According to ML-r2SCAN+rVV10, a-Ge0.49Sb0.31Al0.2 (remark: a learned potential made the glass) has a Young's modulus of 65 GPa. At the ML-r2SCAN+rVV10 level, amorphous Fe80Si14Hf6 oxynitride with 50% N (remark: a learned potential made the glass) shows a Young's modulus of 125 GPa. At the ML-r2SCAN+rVV10 level, amorphous aluminum silicon magnesium boron oxynitride (Al0.55Si0.2Mg0.13B0.12O1.358N0.118) (remark: a learned potential made the glass) shows a Young's modulus of 121 GPa. According to ML-r2SCAN+rVV10, amorphous aluminum silicon tellurium oxynitride (Al0.44Si0.37Te0.19O0.712N0.712) (remark: a learned potential made the glass) has a Young's modulus of 147 GPa. At the ML-r2SCAN+rVV10 level, amorphous Ta76Mo24 oxide (remark: a learned potential made the glass) shows a Young's modulus of 78 GPa. According to ML-r2SCAN+rVV10, amorphous Ge43Ta33Ti17Zr7 oxide (remark: a learned potential made the glass) has a Young's modulus of 74 GPa. At the ML-r2SCAN level, a-B0.4W0.36Ta0.22Mo0.02 (remark: a learned potential made the glass; the modulus is about 15% above a fully relaxed glass's) shows a Young's modulus of 297 GPa. At the ML-r2SCAN+rVV10 level, a-W0.76Ga0.13In0.11O2.64 (remark: a learned potential made the glass) shows a Young's modulus of 39.6 GPa.